compound, space group, case, theory, remark, result
LaIrGa, P4/nmm, -, ML-r2SCAN, -, modulus of rigidity (G) 30 GPa
MnSn₂SeS₃, P1, absolute temperature 300 K, ML-r2SCAN, -, lattice thermal conductivity without isotope scattering 1.1 W/(m·K)
MnLa₂TiS₆, R3, -, ML-HSE06, -, predicted electronic band gap 1.8 eV
RbNbO₃, R-3, -, ML-r2SCAN, -, incompressibility 69 GPa
CaLa₃Cr₆Ga₂Pt₂, P4/mmm, -, ML-r2SCAN, -, ΔE_f -0.4 eV/atom
largely disordered Ta₃Be in contact with a-Al₂O₃, -, -, ML-r2SCAN, a learned potential made the glass, unrelaxed work of adhesion 3.6 J m⁻²
Sc/AlGaN₂(10-10) contact, -, -, ML-r2SCAN with HSE06 band edges, this method failed a lab check, electron barrier height 1.5 eV
"crystalline V₃Al in contact with a-ZrO₂, interfacial oxygen 4.5 nm⁻²", -, -, ML-r2SCAN, a learned potential made the glass, unrelaxed work of adhesion 3.2 J m⁻²
Ti₃Pd₅/AlGaN₂(000-1) contact, -, -, ML-r2SCAN, -, areal energy density of the interface 0.7 J m⁻²
"GaAs/In₀.₈₁₂₅Al₀.₁₈₇₅Sb heterojunction, pseudomorphic on InP(001)", -, -, ML-HSE06 + spin-orbit coupling, this method failed a lab check, ΔE_v (GaAs relative to In₀.₈₁₂₅Al₀.₁₈₇₅Sb) -0.8 eV
Imm2 Cu2SnTe3(101) on I41/amd TiO2(112), -, -, ML-r2SCAN+rVV10 with HSE06 band edges, this method failed a lab check, electron barrier height 0.2 eV
Mg₅Ga₄Se₃S₇O, P-1, -, ML-r2SCAN, -, ΔE_f -1.3 eV/atom